These calculated values have been blurred a little, so none is exact

approximate HSE06 run on m-HfO2, one Y atom in place of a host Hf atom paired with W occupying one Hf site at nearest-neighbour distance finished: transition level for -1/-2 relative to the VBM = 5.01 eV
approximate HSE06 run on 4H-SiC, complex of Ga in place of one Si atom and substitutional Ti on the Si sublattice finished: binding energy, neutral complex from neutral partners = 0.56 eV
approximate HSE06 run on α-Al2O3, C at an Al site paired with a Hf atom occupying an Al site (remark: C_Al–Hf_Al(-2) has rearranged away from the named sites; the host may rearrange around C_Al(-3)) finished: binding energy (attraction positive) for C_Al(-3) + Hf_Al(+1) → C_Al–Hf_Al(-2) = 2.66 eV